{"compound": "Nb2Al2CaSrO10", "space_group": "Pc", "method": "ML-HSE", "high-frequency dielectric constant": 3.97}